Within ML-r2SCAN, Cu6 Ge4 Hg3 S13 (#121) (calculated at 300 K) is found to have a lattice thermal conductivity κ_L for 100 nm grains of 0.7 W/m·K.
Within ML-r²SCAN+rVV10, Cu1 Fr1 S4 Sb2 (#2) (calculated at 300 K) is found to have a lattice thermal conductivity κ_L for 100 nm grains of 0.6 W/m·K.
Cd1 Ga1 S1 Sb1 (#160) (calculated at 300 K) was studied in ML-r²SCAN+rVV10, where its lattice thermal conductivity κ_L for 100 nm grains equals 6 W/m·K.
Within ML-r2SCAN, Cs1 Pt1 Sb1 Se3 Te3 U1 (#2) (calculated at 300 K) is found to have a lattice thermal conductivity κ_L for 100 nm grains of 0.5 W/m·K.
PrFe7BAu3O17 (Pmmn) (at 300 K) was studied in ML-r²SCAN+U, where its lattice thermal conductivity κ_L for 100 nm grains equals 3.5 W/m·K.
Within ML-r²SCAN+rVV10, MgSe3I4 (Pm) (at 300 K) is found to have a lattice thermal conductivity κ_L for 100 nm grains of 0.5 W/m·K.
Within ML-r²SCAN+U, PtCrVO6 (P42nm) (at 300 K) is found to have a lattice thermal conductivity κ_L for 100 nm grains of 8 W/m·K.
Within ML-r2SCAN, the rubidium cadmium arsenide RbCd4As3 (#64) (calculated at 300 K) is found to have a lattice thermal conductivity κ_L for 100 nm grains of 0.5 W/m·K.
the vanadium indium molybdenum fluoride VInMoF6 (#163) (calculated at 300 K) was studied in ML-r²SCAN+U, where its lattice thermal conductivity κ_L for 100 nm grains equals 0.9 W/m·K.
Within ML-r²SCAN+U, the lithium manganese oxide Li3Mn8O16 (#13) (calculated at 300 K) is found to have a lattice thermal conductivity κ_L for 100 nm grains of 5 W/m·K.
Within ML-r²SCAN+U, Co1 F1 O1 (#74) (calculated at 300 K) is found to have a lattice thermal conductivity κ_L for 100 nm grains of 9 W/m·K.
B1 Ga1 Ge1 O6 Zn1 (#2) (calculated at 300 K) was studied in ML-r2SCAN, where its lattice thermal conductivity κ_L for 100 nm grains equals 4 W/m·K.
Br1 I1 O2 (#19) (calculated at 300 K) was studied in ML-r²SCAN+rVV10, where its lattice thermal conductivity κ_L for 100 nm grains equals 1.0 W/m·K.
Within ML-r²SCAN+U, Fe1 O6 Sc1 Te1 (#163) (calculated at 300 K) is found to have a lattice thermal conductivity κ_L for 100 nm grains of 6 W/m·K.
the scandium chromium fluoride Sc2CrF6 (#14) (calculated at 300 K) was studied in ML-r²SCAN+U, where its lattice thermal conductivity κ_L for 100 nm grains equals 2.2 W/m·K.
KP5 (P21/m) (at 300 K) was studied in ML-r2SCAN, where its lattice thermal conductivity κ_L for 100 nm grains equals 0.8 W/m·K.
the Zr-Ni-Pt-Sn compound Zr2NiPtSn2 (#6) (calculated at 300 K) was studied in ML-r2SCAN, where its lattice thermal conductivity κ_L for 100 nm grains equals 6 W/m·K.
Mo3WCl8O8 (P1) (at 300 K) was studied in ML-r²SCAN+rVV10, where its lattice thermal conductivity κ_L for 100 nm grains equals 0.9 W/m·K.
Within ML-r2SCAN, Li2ZrAs2 (P-42m) (at 300 K) is found to have a lattice thermal conductivity κ_L for 100 nm grains of 4.3 W/m·K.
Cu1 F18 Mo2 W1 Zn2 (#9) (calculated at 300 K) was studied in ML-r²SCAN+U, where its lattice thermal conductivity κ_L for 100 nm grains equals 1.2 W/m·K.
the scandium lutetium oxide ScLuO3 (#11) (calculated at 300 K) was studied in ML-r2SCAN, where its lattice thermal conductivity κ_L for 100 nm grains equals 6 W/m·K.
Within ML-r2SCAN, B3 La1 O7 Zn1 (#67) (calculated at 300 K) is found to have a lattice thermal conductivity κ_L for 100 nm grains of 6 W/m·K.
orthorhombic BaCu2S2 (calculated at 300 K) was studied in ML-r2SCAN, where its lattice thermal conductivity κ_L for 100 nm grains equals 1.0 W/m·K.
Al1 Co1 Fe2 O7 Zn1 (#173) (calculated at 300 K) was studied in ML-r²SCAN+U, where its lattice thermal conductivity κ_L for 100 nm grains equals 7 W/m·K.
Within ML-r2SCAN, the calcium telluride CaTe2 (#33) (calculated at 300 K) is found to have a lattice thermal conductivity κ_L for 100 nm grains of 0.8 W/m·K.
the sodium manganese bromide Na4MnBr6 (#167) (calculated at 300 K) was studied in ML-r²SCAN+U+rVV10, where its lattice thermal conductivity κ_L for 100 nm grains equals 0.6 W/m·K.
the lithium chromium fluoride Li2CrF6 (#14) (calculated at 300 K) was studied in ML-r²SCAN+U, where its lattice thermal conductivity κ_L for 100 nm grains equals 2.3 W/m·K.
the rubidium thulium zinc selenide RbTmZnSe3 (#63) (calculated at 300 K) was studied in ML-r²SCAN+rVV10, where its lattice thermal conductivity κ_L for 100 nm grains equals 1.4 W/m·K.
the yttrium indium gallium telluride YIn2GaTe6 (#15) (calculated at 300 K) was studied in ML-r²SCAN+rVV10, where its lattice thermal conductivity κ_L for 100 nm grains equals 0.5 W/m·K.
Al2(HCO3)3 (P63/m) (at 300 K) was studied in ML-r2SCAN, where its lattice thermal conductivity κ_L for 100 nm grains equals 4 W/m·K.
Within ML-r2SCAN, ZnB2S6 (Cmce) (at 300 K) is found to have a lattice thermal conductivity κ_L for 100 nm grains of 2.5 W/m·K.
O1 Sr5 Te4 (#167) (calculated at 300 K) was studied in ML-r²SCAN+rVV10, where its lattice thermal conductivity κ_L for 100 nm grains equals 1.4 W/m·K.